| Crystal | Space group | Functional | Modulus of elasticity in shear [GPa] |
|---|---|---|---|
| ScH3 | Fm-3m | ML-r2SCAN meta-GGA | 44.7 |
| CsSeMnAs2O6 | P21/c | ML-r²SCAN+U | 14.1 |
| Mg2FeInN | P4/mmm, No. 123 | ML-r2SCAN meta-GGA | 58 |
| YNp3Cu2Si6Ge | P4/mmm, No. 123 | ML-r2SCAN meta-GGA | 68 |
| Ce4Dy3AsO12 | P21/c | ML-r²SCAN+U | 65 |
| Ca3Mg4Zn26Co12 | P321, No. 150 | ML-DFT (PBEsol) | 42.2 |
| GdB3O6 | Cc | ML-r2SCAN meta-GGA | 39.1 |
| Sc3Pd3Ga2 | Pmmm, No. 47 | ML-r2SCAN meta-GGA | 36.3 |
| La2CoCuZn | P2_1/m, No. 11 | ML-r2SCAN meta-GGA | 14.4 |
| Hf4Ti2Ga2Ag3Mo | C222, No. 21 | ML-r2SCAN meta-GGA | 53 |
| Sc2Rh3Bi2 | I4/mmm, No. 139 | ML-r2SCAN meta-GGA | 24.2 |
| SrThB4C2 | Cmm2 | ML-r2SCAN meta-GGA | 96 |
| Mg7TiCo7P4 | P4/mmm | ML-r²SCAN+rVV10 | 73 |
| NbAl6Cu3Si3Ru6 | C2 | ML-r2SCAN meta-GGA | 113 |
| K3CoO2 | P4_2/mnm, No. 136 | ML-r2SCAN meta-GGA | 11.0 |
| Rh4Zn3Ga | P4/mmm, No. 123 | ML-r2SCAN meta-GGA | 91 |